a-SiTaMgOx (Si:Ta:Mg = 50:30:20) was studied in ML-r²SCAN (remark: a learned potential made the glass), where its formation energy per atom equals -2.9 eV atom⁻¹.